Surrogate-model predictions

Task: estimate the ML-HSE06 result for a nearest-neighbor pair of an extra, interstitial Cu atom and a Cr interstitial in wurtzite GaN.
Answer: binding energy (positive if they attract) (Fermi level at the conduction band's bottom) 1.03 eV

Q: What does ML-predicted HSE06 give for one Sr atom in place of a host Al atom and the Ti-on-Al substitution on neighbouring sites in wurtzite AlN?
A: The fixed-charge binding energy for Sr_Al(-1) + Ti_Al(-1) → Sr_Al–Ti_Al(-2) is -0.35 eV.

Q: What does ML-HSE06 give for a nearest-neighbor pair of interstitial Cu and a La_Mg substitution in rock-salt MgO?
A: The energy released by the reaction La_Mg(+1) + Cu_i(-1) → La_Mg–Cu_i(0) is 1 eV.

Task: estimate the estimated HSE06 result for a complex of Be substituting for W and a Ta_W substitution in 2H-WSe2 (P63/mmc).
Answer: binding energy (positive if they attract) (Fermi level at mid-gap) -0.22 eV

Q: What does ML-HSE06 give for a nearest-neighbor pair of a Co atom at an interstitial site and substitutional Ag on the Si sublattice in Si-I?
A: The binding energy (positive if they attract) (Fermi level at mid-gap) is 0.88 eV.

Q: What does surrogate HSE06 give for interstitial C adjacent to Se occupying one O site in theta-Al2O3 (C2/m)?
A: The binding energy at E_F = mid-gap is 0.38 eV.

Q: What does surrogate HSE06 give for Zr at an interstitial site with N substituting for O as its nearest neighbour in HfZrO4 (Pc) (an ordered alloy)?
A: The binding energy of the -3 complex is 0.12 eV.

Task: estimate the ML-predicted HSE06 result for nitrogen replacing an oxygen atom next to a scandium atom occupying an indium site in InGaZnO4 (P2/m) (an ordered alloy).
Answer: association energy for N_O(0) + Sc_In(0) → N_O–Sc_In(0) -0.13 eV

Q: What does ML-predicted HSE06 hybrid DFT give for interstitial H next to interstitial vanadium (V, which isn't a vacancy) in wurtzite BeO (P63mc)?
A: The pair binding energy for Fermi level in the middle of the gap (positive if bound) is 1.3 eV.

Task: estimate the estimated HSE06 result for a complex of P substituting for Hf and one Zr atom in place of a host Hf atom at nearest-neighbour separation in monoclinic HfO2 (P21/c).
Answer: binding energy (attraction positive) for P_Hf(-1) + Zr_Hf(0) → P_Hf–Zr_Hf(-1) 0.05 eV

Task: estimate the ML-predicted HSE06 result for one B atom in place of a host C atom adjacent to an empty C lattice site in cubic diamond (C).
Answer: complex binding energy, B_C(-1) + v_C(-1) → B_C–v_C(-2) 1.28 eV

Q: What does ML-predicted HSE06 give for an Ag atom occupying a Zr site paired with a Nb atom occupying a Zr site in monoclinic ZrO2?
A: The complex binding energy, Ag_Zr(-3) + Nb_Zr(0) → Ag_Zr–Nb_Zr(-3) is 0.18 eV.

Task: estimate the ML-HSE06 result for Mg on Ga's site next to interstitial C in zinc-blende GaP.
Answer: pair binding energy for a Fermi level at the valence band's top 1.28 eV

Q: What does surrogate HSE06 give for the nearest-neighbour pair of H at an interstitial site and a single Ge atom replacing Al in rhombohedral LaAlO3?
A: The binding energy (positive if they attract) (Ge_Al(+1) + H_i(-1) → Ge_Al–H_i(0)) is 0.42 eV.

Q: What does surrogate HSE06 give for the C_O-Fe_i pair in hexagonal La2O3 (P-3m1)?
A: The binding energy (positive if they attract) (C_O(+3) + Fe_i(+1) → C_O–Fe_i(+4)) is 0.81 eV.

Task: estimate the ML-HSE06 result for Mo on Si's site next to Ti on Si's site in Si2N2O (Cmc21).
Answer: stabilization energy of the pair in Mo_Si(+1) + Ti_Si(0) → Mo_Si–Ti_Si(+1) 0.27 eV